Estimated by a model fitted to DFT

θ-Al2O3, F on O's site next to interstitial Mn
functional: ML-estimated HSE06
remark: shallow levels aren't counted
0/-1 level, VBM-referenced: 5.86 eV

wurtzite ZnO, Ni replacing a Zn atom paired with a Co atom at an interstitial site
functional: surrogate HSE06
association energy for Ni_Zn(0) + Co_i(+2) → Ni_Zn–Co_i(+2): 0.17 eV